Estimated by a model fitted to DFT

We ran ML-predicted HSE06 on C on O's site next to Sr on La's site in hexagonal La2O3 (space group P-3m1) and found that its binding energy for C_{O}^- + Sr_{La}^- -> (C_{O}-Sr_{La})^2- (positive means attraction) is -0.19 eV.
We ran estimated HSE06 on the aluminum–phosphorus complex (Al_{B}–P_{B}) in BN (space group No. 216) and found that its binding energy for Al_{B}^0 + P_{B}^2- -> (Al_{B}-P_{B})^2- (positive means attraction) is 0.68 eV.
When the boron–fluorine complex (B_{C}–F_{i}) in 4H-SiC is calculated with ML-estimated HSE06, the binding energy for B_{C}^+ + F_{i}^+ -> (B_{C}-F_{i})^2+ (positive means attraction) is 2.4 eV.
When the copper–nickel complex (Cu_{Ga}–Ni_{Ga}) in zincblende GaAs (space group No. 216) is calculated with ML-HSE06, the binding energy for neutral defects (positive means attraction) is 0.19 eV.
When Ga on Ge's site next to interstitial Be in diamond-cubic Ge (space group Fd-3m) is calculated with ML-HSE06 (remark: shallow levels aren't counted), the (-/+) transition level above the valence band is 0.7 eV.
We ran ML-predicted HSE06 on B on Mg's site next to Sr on Mg's site in MgO (space group Fm-3m) (remark: shallow levels aren't counted) and found that its (2-/-) double acceptor level above the valence band is 6.52 eV.
When diffusion of silicon-site lithium via silicon vacancies in diamond-cubic Si (q=-2) is calculated with surrogate r2SCAN, the migration barrier is 1.74 eV.
When In on Hf's site next to interstitial Mn in monoclinic HfO2 (space group P21/c) is calculated with ML-HSE06, the binding energy for In_{Hf}^- + Mn_{i}^+ -> (In_{Hf}-Mn_{i})^0 (positive means attraction) is 0.54 eV.